Machine-learning estimates, not calculations

- film of Ta2C(01-11) [P-3m1] on TaMoN(001) [P4/nmm]: ML-predicted r2SCAN+rVV10 work of separation 2.43 J/m²
- film of Pt2Ge(10-10) [P-62m] on YSi2(11-20) [P6/mmm]: ML-predicted r2SCAN+rVV10 work of separation 2.71 J/m²
- film of PdSb2(110) [Pa-3] on Ir(111) [Fm-3m]: ML-predicted r2SCAN+rVV10 work of separation 2.83 J/m²
- film of AlP(110) [F-43m] on LaRhO3(100) [Pnma]: ML-predicted r2SCAN+rVV10 work of separation 2.63 J/m²
- P-6m2 MoC(10-10) on Pm-3m NiAl(110): ML-predicted r2SCAN+rVV10 work of separation 4.01 J/m²
- film of RuAl(110) [Pm-3m] on SrCaGe(001) [Pnma]: ML-predicted r2SCAN+rVV10 (remark: this method failed a lab check: work of separation) work of separation 1.97 J/m²
- film of LaCd(110) [Pm-3m] on AgCoO2(10-10) [P63/mmc]: ML-predicted r2SCAN+rVV10 (remark: this method failed a lab check: work of separation) work of separation 2.68 J/m²
- film of Zr(10-10) [P63/mmc] on Ca2GeO4(100) [Pnma]: ML-predicted r2SCAN+rVV10 (remark: this method failed a lab check: work of separation) work of separation 1.61 J/m²
- film of Mo3B2(201) [P4/mbm] on SiSe2(010) [Ibam]: ML-predicted r2SCAN+rVV10 (remark: this method failed a lab check: work of separation) work of separation 1.48 J/m²
- film of YN(100) [Fm-3m] on KCuO2(010) [Cmcm]: ML-predicted r2SCAN+rVV10 work of separation 0.57 J/m²
- film of Pt(111) [Fm-3m] on Rb2HgO2(001) [I4/mmm]: ML-predicted r2SCAN+rVV10 (remark: this method failed a lab check: work of separation) work of separation 0.47 J/m²
- film of Ta5B6(010) [Cmmm] on BaPd(010) [Cmcm]: ML-predicted r2SCAN+rVV10 work of separation 1.93 J/m²